Surrogate-model predictions for known or invented materials.

ML-r2SCAN meta-GGA run on IrNb2Sc2GdO12 (space group P4/mmm) finished: widest phonon gap = 20 cm-1
ML-r²SCAN+rVV10 run on Ca2MnSnGe2Se6 (space group R-3m) finished: widest phonon gap = 0 cm-1